Estimates, from a fitted model

# ML-estimated band gap [electronvolts]
Al0.9Ga0.1P | 2.5
Bi3CO11Se2 | 3.7
Br2Cl2Cs2Cu | 1.9
Ca2H3O6P | 7.1
Ge2NaSe4 | 2.1
Rb2NaInF6 | 7.6
LaBr1.2Cl1.8H12O6 | 5.9
P2Se4Sn | 1.6
AsO4Sr | 4.7
OPdSe | 1.1
GeNaP | 1.3
Ag3KS2 [Pbcn] | 1.3
Fe0.05Co0.95HO2 | 2.0
PdSO3 | 2.6
In0.76Sb1.24Se0.15 | 0.47
InMgP | 1.2
BaIn4O12Sb2 [C2/m] | 3.4
Li2KAs | 1.5
CdF12Sc2 | 5.0
AsBa2BiSe5 | 1.2
Cl3H18K2O13Tm3 | 6.1
EuO9SV2 | 2.3
Fe3Rb2S4 | 0.9
Sb2Zn | 0.62